Estimated by a model fitted to DFT

litharge-type SnO, interstitial Sb atom with charge -1 | ML-estimated r2SCAN | migration barrier 0.81 eV
AlN in P63mc, Mn_Al with a neighbouring V_Al [-3], wurtzite | ML-estimated r2SCAN | migration barrier 2.4 eV
SiC, W in interstitial configuration carrying total charge 0, 3C | ML-predicted HSE06 | migration energy 2.3 eV
YOF, Zr atom at an interstitial site with charge +2, rhombohedral | ML-predicted r2SCAN | diffusion barrier 1.84 eV
Al2O3 in C2/m, Na_Al-V_Al pair in charge state -5, θ-phase | estimated HSE06 | long-range migration barrier 2.69 eV
GeO2 in P42/mnm, iron migration by the vacancy mechanism, rutile, on Ge's site, paired with a vacancy of Ge, charge -3 | ML-predicted r2SCAN | long-range migration barrier 2.88 eV
BeO in P63mc, Fe migration by the interstitial mechanism, wurtzite, charge +2 | surrogate HSE06 | hopping barrier for long-range diffusion 1.78 eV
WSe2 in P63/mmc, migration of interstitial S, bulk 2H, charge -2 | estimated r2SCAN | migration barrier 1.34 eV